Please note that all values here are machine-learned estimates of the indicated method's results, not actual calculations or measurements. Some random noise has been added.

The ML-predicted r2SCAN number for the dopant segregation energy of S at an interstitial site at the boundary between Si(001) and a film of TaB2 (AlB2 type) (remark: an idealized interface) is -2.96 eV.
Based on ML-predicted r2SCAN, the solute segregation energy (energy with the dopant at its preferred interface site less that with it in the semiconductor) for interstitial Cu at the buried interface of Er3Si5-covered Ge(001) (remark: an idealized interface) is estimated at -2.2 eV.
Modelling the Co_i defect placed at the amorphous Si0.7Ge0.3O2-on-Si(001) interface (remark: an idealized interface; a learned potential made the glass) with ML-predicted r2SCAN, one finds that the interfacial dopant segregation energy is -0.8 eV.
As for Mg at a site normally held by Ge at the interface between OsB2 and Ge(001) (remark: an idealized interface), the interface segregation energy (referenced to the dopant inside the semiconductor, negative if the best interface site attracts it) with ML-predicted r2SCAN comes out at -2.5 eV.
The ML-predicted r2SCAN number for the minimum segregation energy (interface minus semiconductor interior, at the most favourable site) of the Ag_i defect at the buried interface of V-covered Si(110) (remark: an idealized interface) is -2.09 eV.
